Within ML-r2SCAN+rVV10, amorphous Sn45In38Ga17 oxide (remark: a learned potential made the glass) is found to have a density ρ of 6.5 g/cm3.

amorphous Ge20Zn63Se17 was studied in ML-r2SCAN+rVV10 (remark: a learned potential made the glass), where its density ρ equals 5.6 g/cm3.

Within ML-r2SCAN+rVV10, amorphous Ag23Al9Se68 (remark: a learned potential made the glass) is found to have a density ρ of 5.5 g/cm3.

Within ML-r2SCAN+rVV10, melt-quenched amorphous Te27Sb26Se47 (remark: a learned potential made the glass) is found to have a density ρ of 5.3 g/cm3.

a-Ir72Ta28 was studied in ML-r2SCAN (remark: a learned potential made the glass), where its density ρ equals 15.8 g/cm3.

amorphous Ga65La25Sr10 oxynitride with 46% N was studied in ML-r2SCAN+rVV10 (remark: a learned potential made the glass), where its density ρ equals 5.5 g/cm3.

melt-quenched amorphous Ge21Te68S11 was studied in ML-r2SCAN+rVV10 (remark: a learned potential made the glass), where its density ρ equals 5.1 g/cm3.

a-Mo79Li21 was studied in ML-r2SCAN (remark: a learned potential made the glass), where its density ρ equals 8.3 g/cm3.

Within ML-r2SCAN+rVV10, melt-quenched amorphous 54.4ZnO–26.6In2O3–19GeO2 (mol%) (remark: a learned potential made the glass) is found to have a density ρ of 6.0 g/cm3.

amorphous Co77Si14C9 was studied in ML-r2SCAN (remark: a learned potential made the glass), where its density ρ equals 8.0 g/cm3.

melt-quenched amorphous 65.8SiO2–19.5La2O3–14.8Al2O3 (mol%) was studied in ML-r2SCAN+rVV10 (remark: a learned potential made the glass), where its density ρ equals 3.8 g/cm3.

Within ML-r2SCAN+rVV10, amorphous Al64Sr20Hf14Nb2 oxide (remark: a learned potential made the glass) is found to have a density ρ of 4.4 g/cm3.

Within ML-r2SCAN+rVV10, melt-quenched amorphous Al0.68Hf0.23Si0.09O0.796N0.576 (remark: a learned potential made the glass) is found to have a density ρ of 5.0 g/cm3.

amorphous Sn75Mg12In9Ga4 oxide was studied in ML-r2SCAN+rVV10 (remark: a learned potential made the glass), where its density ρ equals 6.3 g/cm3.

melt-quenched amorphous S28Sb7Te65 was studied in ML-r2SCAN+rVV10 (remark: a learned potential made the glass), where its density ρ equals 5.1 g/cm3.

amorphous Ge16Ga8Te76 was studied in ML-r2SCAN+rVV10 (remark: a learned potential made the glass), where its density ρ equals 5.4 g/cm3.

melt-quenched amorphous Ge51Sn6Se12Te31 was studied in ML-r2SCAN+rVV10 (remark: a learned potential made the glass), where its density ρ equals 5.4 g/cm3.

Within ML-r2SCAN+rVV10, melt-quenched amorphous Si0.73Y0.27O0.992N0.582 (remark: a learned potential made the glass) is found to have a density ρ of 3.5 g/cm3.

Within ML-r2SCAN+rVV10, melt-quenched amorphous Ge50As8Te42 (remark: a learned potential made the glass) is found to have a density ρ of 5.4 g/cm3.

Within ML-r2SCAN, a-W60Mo31Sc9 (remark: a learned potential made the glass) is found to have a density ρ of 14.4 g/cm3.

Within ML-r2SCAN+rVV10, amorphous Sb28K12Se56Te4 (remark: a learned potential made the glass) is found to have a density ρ of 5.0 g/cm3.

Within ML-r2SCAN, amorphous W82Ga11Hf7 (remark: a learned potential made the glass) is found to have a density ρ of 16.6 g/cm3.

Within ML-r2SCAN+rVV10, melt-quenched amorphous Sb19Zr10Se71 (remark: a learned potential made the glass) is found to have a density ρ of 4.9 g/cm3.

amorphous Ta79Hf21 oxide was studied in ML-r2SCAN+rVV10 (remark: a learned potential made the glass), where its density ρ equals 7.9 g/cm3.

Within ML-r2SCAN+rVV10, melt-quenched amorphous Te53Si5Sb23Se19 (remark: a learned potential made the glass) is found to have a density ρ of 5.4 g/cm3.

a-Fe52Co28Hf20 was studied in ML-r2SCAN (remark: a learned potential made the glass), where its density ρ equals 10.1 g/cm3.

Within ML-r2SCAN+rVV10, amorphous Al65Ti25Nb10 oxide (remark: a learned potential made the glass) is found to have a density ρ of 3.6 g/cm3.

melt-quenched amorphous Ge41P29S26Se4 was studied in ML-r2SCAN+rVV10 (remark: a learned potential made the glass), where its density ρ equals 3.7 g/cm3.

melt-quenched amorphous Si0.67Y0.33O0.532N0.868 was studied in ML-r2SCAN+rVV10 (remark: a learned potential made the glass), where its density ρ equals 3.8 g/cm3.

a-Ti33Bi43Ta24 was studied in ML-r2SCAN (remark: a learned potential made the glass), where its density ρ equals 10.1 g/cm3.

Within ML-r2SCAN+rVV10, melt-quenched amorphous 52.8SiO2–25.8B2O3–21.4ZrO2 (mol%) (remark: a learned potential made the glass) is found to have a density ρ of 2.6 g/cm3.

amorphous Fe95Ta5 oxide was studied in ML-r2SCAN+rVV10 (remark: a learned potential made the glass), where its density ρ equals 5.5 g/cm3.